Surrogate-model predictions

| Crystal | Space group | Case | Theory | Remark | Result |
|---|---|---|---|---|---|
| 3C-SiC | - | +1 state of Au on the C site paired with a C vacancy | ML-estimated HSE06 | - | diffusion barrier 4.74 eV |
| rock-salt MgO | - | nearest-neighbour configuration of the F_O substitutional defect and P on the Mg sublattice | ML-estimated HSE06 | shallow levels aren't counted | ε(-1/-2) − E_V 6.33 eV |
| CuAu-type InGaAs2 | - | Sn-on-In substitution directly beside Hf at a site normally held by Ga, an ordered alloy | ML-estimated HSE06 | - | binding energy (Fermi level at the conduction band's bottom) -0.25 eV |
| HfZrO4 | Pc | complex of As in place of one O atom and a Li atom occupying a Zr site, an ordered alloy | surrogate HSE06 | shallow levels aren't counted | transition level below conduction band (0/-2) 2.55 eV |